Estimates from a network trained on simulations for known or invented materials (not calculations):

compound & theory & remark & estimated Tauc gap [eV] \\
\hline
amorphous Ga27Se73 & ML-r2SCAN with HSE06's shift & a learned potential made the glass; this method failed a lab check & 1.4 \\